Approximate values from a learned model for possibly hypothetical materials:

With ML-r2SCAN+rVV10, we obtain for bilayer LuOI (remark: this method failed a lab check) a work of adhesion (Wad) of 0.265 J/m^2. With ML-DFT (r2SCAN), we obtain for PdCa2O4 (No. 55) a shear modulus of elasticity of 65 GPa. With ML-DFT (r2SCAN), we obtain for PdAgF4 (No. 14) an ε(0) of 9.1. Calculations on amorphous SiO2 with an Al3W metal gate with ML-DFT (r2SCAN) (remark: a learned potential made the glass; this method failed a lab check) yield an effective work function of the metal on the dielectric of 4.00 eV. Calculations on amorphous ZrO2 with a PbTc metal gate with ML-DFT (r2SCAN) (remark: a learned potential made the glass; this method failed a lab check) yield an effective work function of the metal on the dielectric of 4.17 eV. Calculations on amorphous ZrO2 with a SbSc metal gate with ML-DFT (r2SCAN) (remark: a learned potential made the glass; this method failed a lab check) yield an effective work function of the metal on the dielectric of 3.63 eV. Calculations on one tellurium and one palladium atom with their lattice sites swapped in SnTe8Pd9 (No. 8) (charge: 0) with ML-r2SCAN+rVV10 yield an energy required to interchange two atoms on nearby lattice sites of 1.77 eV. Calculations on Mn3SiS2F6 (No. 5) (at 300 kelvin) with ML-r2SCAN+U yield a lattice thermal conductivity κ_pure of isotopically pure material of 1.34 W m-1 K-1. Calculations on the (112) facet of Mo4Ti2TaLi (No. 11) with ML-DFT (r2SCAN) yield a WF of 4.32 eV. With ML-DFT (r2SCAN), we obtain for CuNi6Fe (No. 225) a plasma energy ħω_p of 6.24 eV. Calculations on P-6m2 MoP(10-10)/Pmc2_1 AlInN2(100) [wurtzite (11-20)] with ML-r2SCAN+rVV10 (remark: this method failed a lab check) yield an ideal work of separation (W_sep) of 2.00 J/m^2. With ML-r2SCAN+rVV10 with HSE06 band edges, we obtain for Pna2_1 ZnSiN2(010) on top of P4_2/mnm Bi2MgO6(110) a VBO (ZnSiN2 relative to Bi2MgO6) of 0.60 eV. With ML-DFT (r2SCAN), we obtain for Ni4Ti3 (No. 139) a shear modulus of elasticity of 61 GPa. With ML-DFT (r2SCAN), we obtain for Bi2HfCs7F19 (No. 63) an ε(0) of 8.2. With ML-r2SCAN+U, we obtain for BaHfF6 (C2/m) an electron effective mass of 1.14 m₀. With ML-DFT (r2SCAN), we obtain for the (10-10) facet of Ru3Cu (No. 176) a WF of 4.76 eV. With ML-r2SCAN+U, we obtain for HfCu2O3 (No. 59) an optical permittivity ε_opt of 5.48. With ML-r2SCAN+rVV10, we obtain for amorphous 75.7SiO2–8.1B2O3–16.2TiO2 (mol%) (remark: a learned potential made the glass) a density ρ of 2.31 g cm⁻³. With ML-r2SCAN+rVV10 with HSE06 band edges, we obtain for Ti(0001) on top of LiGaO2(010) (β-NaFeO2 type) an n-type Schottky barrier height of 0.74 eV. With ML-hybrid DFT (HSE06), we obtain for CuGaClS (P4/nmm) an estimated bandgap of 0.72 eV. Calculations on SrMgOTe (P63mc) (at 300 K) with ML-r2SCAN+U yield a lattice thermal conductivity κ_pure of isotopically pure material of 5.2 W m-1 K-1. Calculations on the PbSn0.75Hf0.25O3–BiSc0.75Al0.25O3 heterointerface on a (001) GdScO3 substrate with an ML model of a dielectric-dependent hybrid + spin-orbit coupling (remark: this method failed a lab check) yield a CBO (BiAl0.25Sc0.75O3 relative to PbHf0.25Sn0.75O3) of 0.29 eV. With ML-r2SCAN+rVV10 with HSE06 band edges, we obtain for monolayer h-BN/PtTe2 (remark: this method failed a lab check) an n-type Schottky barrier height of 3.18 eV. With ML-r2SCAN with HSE06 band edges, we obtain for a Nb substitutional on O in WV2O8 (No. 8) (remark: further charges may be stable) a charge-state transition level (0/+1) referenced to the VBM of 2.50 eV. With ML-hybrid DFT (HSE06), we obtain for KRe3H9SeN8 (P4/mmm) an estimated bandgap of 0.00 eV. With ML-DFT (r2SCAN), we obtain for a neutral missing O atom in SnMgBi2O6 (No. 146) (O-rich limit) a formation energy of 3.98 eV. Calculations on Fd-3m ZrMo2(100) on a P2_1/c BaO2H2(001) substrate with ML-r2SCAN+rVV10 with HSE06 band edges (remark: this method failed a lab check) yield an n-type Schottky barrier height of 1.64 eV. Calculations on an ErSb contact to GaAs(100) with ML-DFT (r2SCAN) yield an interfacial energy γ of 0.31 J/m^2. Calculations on monolayer PtS2/Cu(110) with ML-r2SCAN+rVV10 yield a work per unit area to rigidly separate the interface of 1.43 J/m^2. With ML-hybrid DFT (HSE06), we obtain for TiPa2Ra3BaS11 (No. 146) an estimated bandgap of 2.14 eV. Calculations on Fm-3m Au(110) on a P6_3mc AlN(11-20) substrate, lattice match 2 with ML-r2SCAN+rVV10 with HSE06 band edges (remark: this method failed a lab check) yield an n-type Schottky barrier height of 3.18 eV. Calculations on amorphous Al2O3 with a largely disordered IrTi metal gate with ML-DFT (r2SCAN) (remark: a learned potential made the glass; this method failed a lab check) yield an effective work function of the metal on the dielectric of 4.13 eV.